Machine-learning estimates, not calculations

estimated HSE06 gives Mg on Ga's site next to Na on Ga's site in beta-Ga2O3 (space group C2/m) (remark: shallow levels aren't counted) an ε(2-/-) − E_v of 1.65 eV.
estimated HSE06 gives a defect pair of a beryllium dopant on an indium site and a tin dopant on an indium site in cubic In2O3 a pairing energy for neutral defects (positive means attraction) of 1.89 eV.
ML-predicted HSE06 predicts that a defect pair of a calcium dopant on an aluminum site and a sulfur dopant on an oxygen site in theta-Al2O3 (space group C2/m, No. 12) has a pairing energy for neutral defects (positive means attraction) of 1.44 eV.
ML-HSE06 gives a defect pair of an aluminum dopant on a strontium site and a magnesium dopant on a titanium site in antiferrodistortive O3SrTi (remark: shallow levels aren't counted) an ε(-/+) − E_v of 0.82 eV.
ML-HSE06 gives a defect pair of a magnesium dopant on a zirconium site and an yttrium dopant on a zirconium site in m-O2Zr (remark: shallow levels aren't counted) an ε(3-/-) − E_v of 1.7 eV.
estimated HSE06 predicts that a defect pair of a substitutional sodium dopant and fluorine in an interstitial position in diamond (C) has a pairing energy for (Na_C-F_i) (q = 0) formed from Na_C (q = +1) + F_i (q = -1) (positive means attraction) of 3.67 eV.
ML-r²SCAN gives vacancy-mediated fluorine diffusion on the sulfur sublattice in zincblende SZn (space group F-43m, No. 216) (+3 charge state) a migration barrier of 1.65 eV.
ML-estimated HSE06 gives Ti on Zn's site next to interstitial Li in wurtzite ZnO (space group P63mc) a pairing energy for (Ti_Zn-Li_i) (q = +3) formed from Ti_Zn (q = +2) + Li_i (q = +1) (positive means attraction) of -0.97 eV.
estimated HSE06 predicts that a defect pair of a silicon dopant on a zinc site and the zinc self-interstitial in zincblende TeZn (remark: shallow levels aren't counted) has an ε(2+/4+) − E_v of 0.15 eV.
surrogate HSE06 predicts that a defect pair of a lithium dopant on a scandium site and a manganese dopant on a scandium site in C-type O3Sc2 (remark: shallow levels aren't counted) has an E_c − ε(-/0) of 4.32 eV.
ML-estimated HSE06 gives a defect pair of an arsenic-on-gallium antisite defect and a sodium dopant on a gallium site in zincblende AsGa a pairing energy for neutral defects (positive means attraction) of 2.25 eV.
ML-HSE06 predicts that a defect pair of a calcium dopant on a hafnium site and cobalt in an interstitial position in monoclinic HfO2 has a pairing energy for (Ca_Hf-Co_i) (q = -3) formed from Ca_Hf (q = -2) + Co_i (q = -1) (positive means attraction) of 0.07 eV.
surrogate r²SCAN predicts that vacancy-mediated palladium diffusion on the zirconium sublattice in rocksalt NZr (space group Fm-3m, No. 225) has a migration barrier of 3.07 eV.
ML-r²SCAN gives diffusion of interstitial argon in bixbyite O3Y2 (space group Ia-3, No. 206) (neutral) a migration barrier of 1.31 eV.
estimated HSE06 predicts that a defect pair of a beryllium dopant on a lanthanum site and a germanium dopant on a lanthanum site in hexagonal La2O3 has a pairing energy for (Be_La-Ge_La) (q = 0) formed from Be_La (q = -1) + Ge_La (q = +1) (positive means attraction) of 0.6 eV.
ML-estimated HSE06 predicts that a defect pair of a sodium dopant on a beryllium site and a silicon dopant on a beryllium site in wurtzite BeO (space group P63mc, No. 186) has a pairing energy for neutral defects (positive means attraction) of 5.46 eV.
ML-estimated HSE06 gives interstitial Fe next to interstitial Li in alpha-quartz GeO2 (space group P3121) (remark: shallow levels aren't counted) an E_c − ε(-/0) of 0.5 eV.
estimated HSE06 predicts that a defect pair of a nitrogen dopant on a silicon site and a phosphorus dopant on a silicon site in zincblende Si0.5Ge0.5 (space group F-43m, No. 216) (an ordered alloy) (remark: shallow levels aren't counted) has an ε(0/+) − E_v of 0.35 eV.
surrogate HSE06 gives a defect pair of a rhenium dopant on a zirconium site and an oxygen vacancy in ordered Hf0.5Zr0.5O2 (space group Pc, No. 7) (an ordered alloy) a pairing energy for (Re_Zr-V_O) (q = 0) formed from Re_Zr (q = 0) + V_O (q = 0) (positive means attraction) of 0.79 eV.
estimated HSE06 predicts that interstitial Ge next to interstitial Ni in diamond-cubic Ge (space group Fd-3m) has a pairing energy for Fermi level in the middle of the gap (positive means attraction) of 0.44 eV.
surrogate r²SCAN gives vacancy-mediated oxygen diffusion on the nickel sublattice in fluorite-type NiSi2 (space group Fm-3m, No. 225) a migration barrier of 2.65 eV.
surrogate HSE06 predicts that a defect pair of an indium dopant on a gallium site and a phosphorus vacancy in zincblende GaP has a pairing energy for neutral defects (positive means attraction) of 0.77 eV.
ML-predicted HSE06 predicts that interstitial Be next to interstitial Li in α-quartz SiO2 (space group P3221) (remark: shallow levels aren't counted) has an ε(+/3+) − E_v of 3.76 eV.
ML-predicted r²SCAN gives diffusion of interstitial gallium in zincblende SeZn (space group F-43m, No. 216) (+3 charge state) a migration barrier of 1.2 eV.
ML-predicted HSE06 gives Fe on La's site next to Se on O's site in rhombohedral LaAlO3 (space group R-3c) a pairing energy for (Fe_La-Se_O) (q = +5) formed from Fe_La (q = +1) + Se_O (q = +4) (positive means attraction) of 1.01 eV.
ML-HSE06 gives diffusion of interstitial arsenic in orthorhombic F3Y (space group Pnma, No. 62) (+5 charge state) a migration barrier of 2.32 eV.
estimated HSE06 predicts that a defect pair of a gallium-on-nitrogen antisite defect and a manganese dopant on a gallium site in wurtzite GaN (space group P63mc, No. 186) (remark: shallow levels aren't counted) has an ε(3+/4+) − E_v of 0.36 eV.
ML-HSE06 gives Sc on Si's site next to interstitial O in 4H-SiC (space group P63mc) a pairing energy for Fermi level in the middle of the gap (positive means attraction) of 0.73 eV.
ML-estimated HSE06 predicts that a defect pair of an aluminum dopant on a zirconium site and a potassium dopant on a silicon site in O4SiZr (space group I41/amd, No. 141) has a pairing energy for (Al_Zr-K_Si) (q = -3) formed from Al_Zr (q = -1) + K_Si (q = -2) (positive means attraction) of 0.62 eV.
ML-predicted HSE06 gives a defect pair of a lanthanum dopant on a titanium site and beryllium in an interstitial position in rutile O2Ti (remark: shallow levels aren't counted) an ε(2+/3+) − E_v of 0.31 eV.
ML-estimated HSE06 gives a defect pair of a tellurium dopant on an arsenic site and manganese in an interstitial position in cubic AlAs a pairing energy for (Te_As-Mn_i) (q = +1) formed from Te_As (q = +1) + Mn_i (q = 0) (positive means attraction) of 0.11 eV.
ML-estimated HSE06 gives a defect pair of a lanthanum dopant on an aluminum site and nickel in an interstitial position in wurtzite AlN (space group P63mc, No. 186) a pairing energy for neutral defects (positive means attraction) of 0.33 eV.